Estimates, from a fitted model

For each compound: ML-estimated volume modulus [GPa]; ML-estimated thermal conductivity [W/(cm K)]; ML-estimated heat of formation [eV/atom]
CdSnSb₂: 47.9, 0.0341, -0.05
RbCdFeF₆: 42.1, 0.0191, -2.65
EuB₂Os₂C: 196, 0.163, -0.37
FeCoAs: 136, 0.0459, -0.21
TbH₃: 85, 0.062, -0.63
YbZr: 44.8, 0.224, -0.05
Pb₀.₉₅Cu₀.₀₅BiO₂Cl: 49.9, 0.0093, -1.31
KAs₂Ru₂: 44.1, 0.123, -0.45